# Predictions of a model fitted to DFT for real and hypothetical materials (not first-principles results)

ML-r2SCAN run on Pt3Sn2Pd (Cmcm) finished: plasma frequency = 5.10 eV
ML-DD-RSH-CAM run on MoB2S4 (R3), Mo vacancy (remark: further charges may be stable) finished: transition level above valence band (0/-1) = 0.74 eV
ML-r2SCAN run on AlSiBO5 (Cmme) finished: hole mass = 1.94 m_e
ML-r2SCAN and r2SCAN+rVV10 run on RbBr2 (Pnna) finished: static dielectric constant = 7.0
ML-r2SCAN run on Sr2Zn4In3Ge (P-4m2) finished: formation energy = -0.34 eV per atom
ML-r2SCAN run on Nb3Sc on amorphous ZrO2 (remark: a learned potential made the glass) finished: unrelaxed work of separation = 4.14 J/m²
ML-r2SCAN run on Mg5Al9 (R-3m) finished: plasma frequency = 6.03 eV
ML-r2SCAN+rVV10 run on YRhGaSb3 (P4/nmm), (103) surface finished: surface energy = 0.80 J/m²
ML-r2SCAN+rVV10 run on Sb2OS2 (Cmc2_1) finished: hole mass = 0.51 m_e
ML-HSE06 run on Ca3La3In14Pd4Rh4 (C2/m) finished: predicted band gap = 0.00 eV
ML-r2SCAN run on Ag2Ir3O9 (I23), (110) surface finished: surface energy = 1.15 J/m²
ML-r2SCAN+rVV10 run on amorphous 67ZnO–10.2Ga2O3–19.3SiO2–3.4In2O3 (mol%) (remark: a learned potential made the glass) finished: Young's modulus = 90 GPa
ML-r2SCAN+rVV10 run on chalcopyrite CdSiSb2 finished: bulk modulus = 53 GPa
ML-r2SCANh run on BaTeO4 (Pbcn) (remark: without LO-TO splitting) finished: highest zone-center phonon = 788 cm⁻¹
an ML model of a calculation of effective masses (r2SCAN on HSE06's structure, without spin-orbit coupling) run on Ca4Zr4Zn3N10 (I-42d) finished: mean hole mass = 1.13 mₑ
ML-r2SCAN run on In4Nb3O6 (P21/m), (012) surface finished: work function = 3.90 eV